Machine-learning estimates, not calculations

{"compound": "Ta2C (01-11) (P-3m1) with a Cu (110) (Fm-3m) overlayer", "method": "surrogate r2SCAN+rVV10", "work per unit area to separate the interface into two free surfaces [J/m2]": 3.3}
{"compound": "FeAs2 (010) (Pnnm) with a CrO2 (101) (P4_2/mnm) overlayer", "method": "surrogate r2SCAN+rVV10", "remark": "this method failed a lab check: work of separation", "work per unit area to separate the interface into two free surfaces [J/m2]": 1.3}
{"compound": "R3m NiS(10-11) on R-3 ZnSnF6(01-12)", "method": "surrogate r2SCAN+rVV10", "remark": "this method failed a lab check: work of separation", "work per unit area to separate the interface into two free surfaces [J/m2]": 0.5}
{"compound": "FeNi (100) (P4/mmm) with a Cu2SnTe3 (010) (Imm2) overlayer", "method": "surrogate r2SCAN+rVV10", "work per unit area to separate the interface into two free surfaces [J/m2]": 2.2}
{"compound": "Pm-3m NbIr3(111) on I-4 InPS4(100)", "method": "surrogate r2SCAN+rVV10", "remark": "this method failed a lab check: work of separation", "work per unit area to separate the interface into two free surfaces [J/m2]": 1.9}
{"compound": "AuI (001) (P4_2/ncm) with an AuSn (10-11) (P6_3/mmc) overlayer", "method": "surrogate r2SCAN+rVV10", "remark": "this method failed a lab check: work of separation", "work per unit area to separate the interface into two free surfaces [J/m2]": 0.4}
{"compound": "Nb5Se4 (110) (I4/m) with a LuIr2 (111) (Fd-3m) overlayer", "method": "surrogate r2SCAN+rVV10", "work per unit area to separate the interface into two free surfaces [J/m2]": 2.4}
{"compound": "Fm-3m Ni(100) on Pm-3m SrMg(111)", "method": "surrogate r2SCAN+rVV10", "work per unit area to separate the interface into two free surfaces [J/m2]": 2.7}
{"compound": "Ta5N6 (0001) (P6_3/mcm) with a ScS (100) (Fm-3m) overlayer", "method": "surrogate r2SCAN+rVV10", "work per unit area to separate the interface into two free surfaces [J/m2]": 1.4}
{"compound": "ZnTe (100) (F-43m) with a Ba3In2O6 (001) (I4/mmm) overlayer", "method": "surrogate r2SCAN+rVV10", "work per unit area to separate the interface into two free surfaces [J/m2]": 0.9}
{"compound": "TiAlN2 (110) (P4/mmm) [rock salt (100)] with a Mo2N (001) (I4_1/amd) overlayer", "method": "surrogate r2SCAN+rVV10", "work per unit area to separate the interface into two free surfaces [J/m2]": 4.1}
{"compound": "ScNbO4 (010) (P2/c) with a NdSb (100) (Fm-3m) overlayer", "method": "surrogate r2SCAN+rVV10", "remark": "this method failed a lab check: work of separation", "work per unit area to separate the interface into two free surfaces [J/m2]": 0.7}
{"compound": "Pbcn FeAl3Si2(001) on Fm-3m GeTe(110)", "method": "surrogate r2SCAN+rVV10", "remark": "this method failed a lab check: work of separation", "work per unit area to separate the interface into two free surfaces [J/m2]": 1.6}
{"compound": "MoS2 (0001) (P6_3/mmc) with an InSe (0001) (P-6m2) overlayer", "method": "surrogate r2SCAN+rVV10", "work per unit area to separate the interface into two free surfaces [J/m2]": 0.2}
{"compound": "I41md NbAs(001) on Pm-3m TmIn3(100)", "method": "surrogate r2SCAN+rVV10", "work per unit area to separate the interface into two free surfaces [J/m2]": 3.2}
{"compound": "Cu2S (102) (P4_32_12) with a LaOF (101) (P4/nmm) overlayer", "method": "surrogate r2SCAN+rVV10", "work per unit area to separate the interface into two free surfaces [J/m2]": 0.8}
{"compound": "CuBS2 (101) (I-42d) with a Pd (110) (Fm-3m) overlayer", "method": "surrogate r2SCAN+rVV10", "remark": "this method failed a lab check: work of separation", "work per unit area to separate the interface into two free surfaces [J/m2]": 2.4}
{"compound": "RbLaO2 (0001) (R-3m) with an In (101) (I4/mmm) overlayer", "method": "surrogate r2SCAN+rVV10", "remark": "this method failed a lab check: work of separation", "work per unit area to separate the interface into two free surfaces [J/m2]": 0.3}
{"compound": "CoB (210) (Pnma) with a SmRh (100) (Pm-3m) overlayer", "method": "surrogate r2SCAN+rVV10", "work per unit area to separate the interface into two free surfaces [J/m2]": 4}
{"compound": "ScSe (100) (Fm-3m) with a Ni3S2 (10-11) (R32) overlayer", "method": "surrogate r2SCAN+rVV10", "work per unit area to separate the interface into two free surfaces [J/m2]": 1.6}
{"compound": "Ni3Si (111) (Pm-3m) with a Cs (110) (Im-3m) overlayer", "method": "surrogate r2SCAN+rVV10", "work per unit area to separate the interface into two free surfaces [J/m2]": 1.2}
{"compound": "LiZnN (100) (F-43m) with a Rb2PtCl6 (100) (Fm-3m) overlayer", "method": "surrogate r2SCAN+rVV10", "work per unit area to separate the interface into two free surfaces [J/m2]": 0.8}
{"compound": "Tl(0001) on Ga2O3(010) (β-gallia structure)", "method": "surrogate r2SCAN+rVV10", "remark": "this method failed a lab check: a work of adhesion's change between two substrates", "reversible work per unit area to separate the interface into two free surfaces [J/m2]": 0.9}
{"compound": "ThTe (110) (Pm-3m) with an Au (110) (Fm-3m) overlayer", "method": "surrogate r2SCAN+rVV10", "work per unit area to separate the interface into two free surfaces [J/m2]": 2.3}